Surrogate-model predictions

Crystal & Symmetry & System & Theory & Remark & Result \\
\hline
wurtzite aluminium nitride & - & Fe dopant on an Al site complexed with a Sb dopant on an Al site (Fe$_{Al}$–Sb$_{Al}$) & surrogate HSE06 & shallow levels aren't counted & trap level E$_t$ − E$_v$ (0/-) 4.08 eV \\
monoclinic hafnium(IV) oxide & P2$_1$/c & Nb dopant on a Hf site complexed with interstitial C (Nb$_{Hf}$–C$_{i}$) & estimated HSE06 & shallow levels aren't counted & trap level E$_t$ − E$_v$ (-/2-) 4.49 eV \\
hafnium zirconate & Pc & La dopant on a Hf site complexed with interstitial N (La$_{Hf}$–N$_{i}$), ordered alloy & ML-estimated HSE06 & shallow levels aren't counted & trap level E$_t$ − E$_v$ (2+/+) 1.39 eV \\
alpha-Al2O3 & R-3c & Sn on Al's site next to interstitial Cl & estimated HSE06 & shallow levels aren't counted & trap level E$_t$ − E$_v$ (2+/+) 2.75 eV \\
wurtzite GaN & P63mc & Li on Ga's site next to Ta on Ga's site & ML-HSE06 & shallow levels aren't counted & trap level E$_t$ − E$_v$ (+/0) 0.39 eV \\
α-quartz SiO2 & P3221 & Br on O's site next to interstitial Cu & ML-estimated HSE06 & shallow levels aren't counted & trap level E$_t$ − E$_v$ (0/2-) 7.09 eV \\
ZrSiO4 & I41/amd & vacancy of O next to interstitial Li & estimated HSE06 & shallow levels aren't counted & trap level E$_t$ − E$_v$ (+/0) 5.06 eV \\
4H-carborundum & - & F dopant on a C site complexed with interstitial Ni (F$_{C}$–Ni$_{i}$) & estimated HSE06 & shallow levels aren't counted & trap level E$_t$ − E$_v$ (+/0) 2.26 eV \\
monoclinic gallium sesquioxide & - & Sn dopant on a Ga site complexed with interstitial Mn (Sn$_{Ga}$–Mn$_{i}$) & surrogate HSE06 & shallow levels aren't counted & trap level E$_t$ − E$_v$ (2+/+) 3.15 eV \\
β-trisilicon tetranitride & - & C dopant on a N site complexed with a Sr dopant on a Si site (C$_{N}$–Sr$_{Si}$) & ML-HSE06 & shallow levels aren't counted & trap level E$_t$ − E$_v$ (0/-) 1.76 eV \\
zinc-blende gallium monoarsenide & F-43m & As on the Ga site complexed with interstitial Ni (As$_{Ga}$–Ni$_{i}$) & ML-predicted HSE06 & shallow levels aren't counted & trap level E$_t$ − E$_v$ (2+/+) 0.39 eV \\